Estimates, from a fitted model

# ML-estimated band gap [electronvolts]; ML-estimated room-temperature thermal conductivity [W/(m K)]; ML-estimated average atomic volume [Å³]
Cu6PTe5Cl, 1.1, 0.99, 22.8
TlTa0.75Nb0.25S3 (thallium tantalum niobium sulfide), 0.9, 0.68, 23.4
Sr3La3Mn6O14, 2.0, 2.75, 13.53
Mg4Er2NaAs2P3, 1.4, 2.33, 21.9
Sb8Pb9O1.05S19.95, 1.5, 0.66, 24.9
Ga2FeMo2Se8 (gallium iron molybdenum selenide), 0.77, 2.24, 21.9
LiZn0.3Mg0.7As, 1.5, 4.68, 18.99
CuGeH2S4, 2.4, 2.23, 17.92